A fitted model's guesses for possibly hypothetical materials (not calculations).

We ran ML-r2SCAN+rVV10 on amorphous In0.66Al0.31Zn0.03O1.485 (remark: a learned potential made the glass) and found that its elastic modulus is 115 GPa.

When I4/mmm OsAl2(001) deposited on Cmce KO(010) is calculated with ML-r2SCAN+rVV10 (remark: this method failed a lab check), the interface separation energy is 1.41 J/m2.

When a film of Rh2P on N-terminated diamond(100) is calculated with ML-r2SCAN, the interface energy is 3.91 J/m2.

When a Se antisite on the Tl site in Tl2SrSe2 (space group R-3m) is calculated with ML-r2SCAN+rVV10 with HSE06 band edges (remark: further charges may be stable), the (+/0) CTL above the VBM is 0.16 eV.

When a F dopant on a S site in Ag2HgSiS4 (space group I-42m) (at the chemical potential limit most favorable to the defect) is calculated with ML-r2SCAN with HSE06 band edges (remark: further charges may be stable), the defect formation energy at mid-gap is 0.72 eV.

We ran ML-r2SCAN on Y6Co2Rh (space group Immm) and found that its bulk modulus B is 60 GPa.

When LiGaGeAs2Te (space group Cc) is calculated with ML-r2SCAN+rVV10, the shear elastic modulus is 24.7 GPa.

When Rb3Ru2USe6 (space group C2/m) is calculated with ML-r2SCAN+rVV10, the hole mass is 3.15 m_e.

We ran ML-HSE06 with spin–orbit coupling on an In0.625Ga0.375As0.375P0.625/GaP heterostructure, coherently strained to (001)-oriented AlAs0.5625P0.4375 (remark: this method failed a lab check) and found that its VBO (In0.625Ga0.375As0.375P0.625 − GaP) is 0.29 eV.

We ran ML-r2SCAN on the (001) W3Cu surface (space group P4/nmm) and found that its workfunction is 4.55 eV.

When the (11-20) FePt7ZnAs3 surface (space group R3m) is calculated with ML-r2SCAN, the specific surface energy is 1.24 J/m2.

When S vacancy in CoAuB2S4 (space group Fmm2) is calculated with ML-HSE06 (remark: further charges may be stable), the (0/−) CTL above the VBM is 1.23 eV.